# Approximate values from a learned model for real and hypothetical materials

- CoF6Nb (100) surface in C2/c, monoclinic: ML-r2SCAN+U surface energy σ 0.3 J/m^2
- Al2PoSe4 (100) surface in I4/m, tetragonal: ML-r2SCAN+rVV10 surface energy σ 0.3 J/m^2
- Ga6Ge5 (10-110) surface in R-3c, rhombohedral: ML-r2SCAN surface energy σ 0.8 J/m^2
- PoSr2Te (001) surface in P4/nmm, tetragonal: ML-r2SCAN surface energy σ 0.3 J/m^2